crystal  space group  method  DOS at the Fermi level (SOC included) [per eV per atom]
PtAu12Al6  R-3  ML-r²SCAN  0.283